# Properties predicted by machine learning for possibly hypothetical materials

compound & space group & functional & remark & result \\
\hline
Zr2CuSi (zirconium copper silicide) & Pmn21, No. 31 & ML-r²SCAN & - & unscreened plasma frequency 2.9 eV \\
LuZr2NbO8 (lutetium zirconium niobium oxide) & C2, No. 5 & ML-r²SCAN & - & m_e* 4 mₑ \\
Ba(110)/TiSi-terminated Mn5Si3-structured Ti5Si3(0001) interface & - & ML-r²SCAN+rVV10 & this method failed a lab check & interface separation energy 1.7 J/m^2 \\
I-42d ZnGeP2(100) on Fm-3m YN(100) & - & ML-r²SCAN+rVV10 & this method failed a lab check & work of separation per unit area 1.1 J/m^2 \\
Na2AlGaS2O2 & C222 & ML-HSE06 & - & estimated band gap 4.2 eV \\
La2MgSn2 & P4/mbm & ML-r²SCAN & - & enthalpy of formation -0.8 eV per atom \\
DyBiSe3 (dysprosium bismuth selenide) & Cmcm, No. 63 & ML-r²SCAN+rVV10 & - & average lattice thermal conductivity κ_L at 300 K without isotope scattering (Boltzmann transport equation, r2SCAN) 1.2 W/m·K \\
PdSn3/c-BN(110) interface & - & ML-r²SCAN & - & interfacial energy γ 3.5 J/m^2 \\
non-crystalline phosphorus-tellurium-selenium (25 at.% P, 18 at.% Te and 57 at.% Se) & - & ML-r²SCAN+rVV10 & a learned potential made the glass & ΔE_form 0.0 eV per atom \\
CaNb4Te8 (calcium niobium telluride) & C2/m, No. 12 & ML-r²SCAN & - & enthalpy of formation -0.7 eV per atom \\
(0 0 1)-oriented Al2InAs12Se15 surface & I4/mmm, No. 139 & ML-r²SCAN+rVV10 & - & surface energy per unit area 0.2 J/m^2 \\
CaMg2InSn2Ir2 & P3m1, No. 156 & ML-r²SCAN & - & enthalpy of formation -0.5 eV per atom \\